ML-HSE06+SOC gives GaSb/In0.3125Al0.1875Ga0.5As0.4375Sb0.5625 (substrate: ZnTe(110)) (remark: this method failed a lab check) a conduction band offset ΔEc (positive if lower in GaSb) of -0.37 eV.

ML-HSE06+SOC predicts that AlSb/In0.3125Al0.6875As0.625Sb0.375 on In0.8125Al0.1875As(001) (remark: this method failed a lab check) has a conduction band offset ΔEc (positive if lower in AlSb) of -0.22 eV.

ML-HSE06+SOC gives Al0.0625Ga0.9375As/Si0.5625Ge0.4375 on Ge(110) (remark: this method failed a lab check) a conduction band offset ΔEc (positive if lower in Al0.0625Ga0.9375As) of -0.20 eV.

ML-HSE06+SOC predicts that InGaSb (In content 25%)/AlGaSb (Al content 50%) (substrate: In0.375Ga0.625As(001)) (remark: this method failed a lab check) has a conduction band offset ΔEc (positive if lower in In0.25Ga0.75Sb) of 0.12 eV.

ML-HSE06+SOC gives Ca0.96875Ir0.03125/Si0.6875Ge0.28125Sn0.03125 (substrate: Si0.5Ge0.5(001)) (remark: this method failed a lab check) a conduction band offset ΔEc (positive if lower in Ca0.96875Ir0.03125) of -0.23 eV.

ML-HSE06+SOC predicts that MgS/Hg0.5Zn0.1875Cd0.3125Se (substrate: InAs0.625P0.375(001)) (remark: this method failed a lab check) has a conduction band offset ΔEc (positive if lower in MgS) of -1.58 eV.

ML-HSE06+SOC predicts that AlN/In0.25Al0.375Ga0.375N on GaN(0001) (remark: this method failed a lab check) has a conduction band offset ΔEc (positive if lower in AlN) of -1.58 eV.

ML-HSE06+SOC predicts that In0.75Ga0.25P/In0.125Al0.875P on GaAs0.875P0.125(001) (remark: this method failed a lab check) has a conduction band offset ΔEc (positive if lower in In0.75Ga0.25P) of -0.11 eV.

ML-HSE06+SOC gives GaAsP (P content 62.5%)/GaP (substrate: AlP(001)) (remark: this method failed a lab check) a conduction band offset ΔEc (positive if lower in GaAs0.375P0.625) of -0.07 eV.

ML-HSE06+SOC gives In0.1875Al0.1875Ga0.625As/In0.75Ga0.25As on In0.375Al0.625Sb(110) (remark: this method failed a lab check) a conduction band offset ΔEc (positive if lower in In0.1875Al0.1875Ga0.625As) of -0.15 eV.

ML-HSE06+SOC gives InP/InAs0.5625P0.4375 on InAs(001) (remark: this method failed a lab check) a conduction band offset ΔEc (positive if lower in InP) of -0.25 eV.

ML-HSE06+SOC gives AlGaAs (Al content 31.25%)/Al0.5625Ga0.4375As0.75P0.25 (substrate: InP(110)) (remark: this method failed a lab check) a conduction band offset ΔEc (positive if lower in Al0.3125Ga0.6875As) of 0.27 eV.

ML-HSE06+SOC predicts that In0.75Al0.25P/In0.125Ga0.875Sb on AlAs0.125Sb0.875(001) (remark: this method failed a lab check) has a conduction band offset ΔEc (positive if lower in In0.75Al0.25P) of 0.16 eV.

ML-HSE06+SOC predicts that InP/InAlAs (In content 12.5%) (substrate: AlP(001)) (remark: this method failed a lab check) has a conduction band offset ΔEc (positive if lower in InP) of 0.09 eV.

ML-HSE06+SOC gives Al0.5625Ga0.4375As/Ge on GaAs(001) (remark: this method failed a lab check) a conduction band offset ΔEc (positive if lower in Al0.5625Ga0.4375As) of -0.26 eV.

ML-HSE06+SOC gives Si0.75Ge0.1875Sn0.0625/SiGe (Ge content 21.875%) (substrate: Si0.5Ge0.5(001)) (remark: this method failed a lab check) a conduction band offset ΔEc (positive if lower in Si0.75Ge0.1875Sn0.0625) of -0.11 eV.

ML-HSE06+SOC gives AlN/Mg0.25Cd0.125Zn0.625O on ZnO(0001) (remark: this method failed a lab check) a conduction band offset ΔEc (positive if lower in AlN) of -1.57 eV.

ML-HSE06+SOC gives Sn0.3125Ga0.6875/Si (substrate: Ge0.9Sn0.1(110)) (remark: this method failed a lab check) a conduction band offset ΔEc (positive if lower in Sn0.3125Ga0.6875) of -0.42 eV.

ML-HSE06+SOC predicts that In0.625Al0.1875Ga0.1875As/In0.1875Ga0.8125P0.5Sb0.5 (substrate: InP(001)) (remark: this method failed a lab check) has a conduction band offset ΔEc (positive if lower in In0.625Al0.1875Ga0.1875As) of 0.51 eV.

ML-HSE06+SOC gives InGaAs (In content 68.75%)/InAlAs (In content 62.5%) (substrate: InAs(001)) (remark: this method failed a lab check) a conduction band offset ΔEc (positive if lower in In0.6875Ga0.3125As) of 0.46 eV.

ML-HSE06+SOC gives MgS/Hg0.3125Zn0.6875S0.75Te0.25 (substrate: Si(001)) (remark: this method failed a lab check) a conduction band offset ΔEc (positive if lower in MgS) of -1.13 eV.

ML-HSE06+SOC predicts that In0.125Al0.875As0.0625P0.9375/In0.5625Ga0.4375As0.8125P0.1875 on AlAs0.5P0.5(001) (remark: this method failed a lab check) has a conduction band offset ΔEc (positive if lower in In0.125Al0.875As0.0625P0.9375) of -0.11 eV.

ML-HSE06+SOC gives InAsSb (Sb content 12.5%)/InAsP (P content 18.75%) (substrate: GaAs(110)) (remark: this method failed a lab check) a conduction band offset ΔEc (positive if lower in InAs0.875Sb0.125) of 0.16 eV.

ML-HSE06+SOC predicts that MgSe/In0.1875Ga0.8125As0.3125P0.6875 (substrate: In0.625Al0.375P(001)) (remark: this method failed a lab check) has a conduction band offset ΔEc (positive if lower in MgSe) of -0.38 eV.